Surrogate-model predictions

Compound; Symmetry; System; Theory; Result
baddeleyite-type HfO2; -; Cd-on-Hf substitution immediately neighbouring O at an interstitial site; ML-estimated HSE06; binding energy (positive if they attract) (Cd_Hf(0) + O_i(+1) → Cd_Hf–O_i(+1)) 1.17 eV
silicon; -; first-neighbour pair formed by Cu on the Si sublattice and a single Bi atom replacing Si; surrogate HSE06; binding energy at E_F = the conduction band's bottom 1.31 eV
germanium; -; Si_Ge-Te_Ge complex; ML-predicted HSE06; E_B (neutral) -0.08 eV
SiGe, ordered as zinc blende (the real alloy is random); -; complex of Al at a Si site and B in place of one Ge atom; ML-estimated HSE06; binding energy at E_F = the valence band's top -0.31 eV
hafnon, HfSiO4; -; nearest-neighbour configuration of a single Fe atom replacing Hf and the Cl interstitial; estimated HSE06; binding energy (positive if they attract) (Fe_Hf(+1) + Cl_i(+1) → Fe_Hf–Cl_i(+2)) 0.52 eV
BN; F-43m; one As atom in place of a host B atom directly beside the Si_N substitutional defect; ML-estimated HSE06; stabilization energy of the pair in As_B(+2) + Si_N(0) → As_B–Si_N(+2) 1.33 eV
bixbyite In2O3; -; interstitial F atom immediately neighbouring one O atom in an interstitial position; ML-predicted HSE06; energy gain upon F_i(0) + O_i(+1) → F_i–O_i(+1) 0.77 eV
4H-SiC; -; substitutional Cl on the Si sublattice paired with interstitial Fe; surrogate HSE06; binding energy (positive if they attract) (Cl_Si(+1) + Fe_i(0) → Cl_Si–Fe_i(+1)) 1.39 eV
zinc-blende ZnSe; -; nearest-neighbor pair of tin on the zinc site and a carbon atom occupying a zinc site; ML-estimated HSE06; complex binding energy, C_Zn(-1) + Sn_Zn(0) → C_Zn–Sn_Zn(-1) 0.98 eV
wurtzite GaN; -; As_N-Cl_i complex; ML-estimated HSE06; energy lowering upon pairing, As_N(0) + Cl_i(0) → As_N–Cl_i(0) 0.25 eV
diamond; -; Ga_C-V_C complex; ML-estimated HSE06; binding energy for Ga_C(-1) + v_C(0) → Ga_C–v_C(-1) 7.09 eV
zinc-blende CdTe; F-43m; Cl on Te's site next to Y on Cd's site; ML-predicted HSE06; fixed-charge binding energy for Cl_Te(+1) + Y_Cd(+1) → Cl_Te–Y_Cd(+2) -0.14 eV